| formula | space group | method | optical reflectivity R at 450 nm [%] |
|---|---|---|---|
| Rh2Au9Sn | P4/mmm | ML-r²SCAN | 53.5 |